Learned estimates of DFT results for real and hypothetical materials (not first-principles results).

Task: estimate the ML-r²SCAN+rVV10 result for Ba<sub>2</sub>Ca<sub>2</sub>P<sub>3</sub> in C2/m.
Answer: predicted band gap 0.93 eV

Task: estimate the ML-DFT-r2SCAN result for Y<sub>2</sub>MgAu<sub>3</sub>Si<sub>4</sub> in P-4m2.
Answer: E<sub>form</sub> -0.56 eV per atom

Q: What does ML-DFT-r2SCAN give for Be<sub>2</sub>SeS in Pna2<sub>1</sub>?
A: The K<sub>0</sub> is 87 GPa.

Q: What does ML-DFT-r2SCAN give for the gallium–magnesium anti-site defect pair in Sr<sub>2</sub>Mg<sub>12</sub>Ga<sub>5</sub> in R-3m (charge: 0)?
A: The site-exchange energy for two neighboring atoms is 0.13 eV.

Q: What does ML-DFT-r2SCAN give for Li<sub>6</sub>Ce<sub>2</sub>SnO<sub>9</sub> in P1 (at 300 K)?
A: The lattice thermal conductivity without isotope scattering is 2.02 W m⁻¹ K⁻¹.

Q: What does ML-DFT-r2SCAN give for Nb<sub>3</sub>Pt in contact with HfSiO<sub>4</sub> (remark: a learned potential made the glass; this method failed a lab check)?
A: The effective workfunction Φ<sub>eff</sub> is 4.15 eV.

Q: What does ML-DFT-r2SCAN give for YPtAsO<sub>6</sub> in Pbcn?
A: The high-frequency dielectric constant ε<sub>∞</sub> is 4.96.

Task: estimate the ML-DFT-r2SCAN result for the (11-20) surface of Sc4GeN3 in P63/mmc.
Answer: surface energy per unit area 1.82 J m-2